Estimates from a network trained on simulations for possibly hypothetical materials.

Calculations on Sr3LaMn2Ta2O12 [No. 1] with ML-r2SCAN+U and HSE06 yield a longitudinal piezoelectric d constant maximised over direction of 4 pC/N.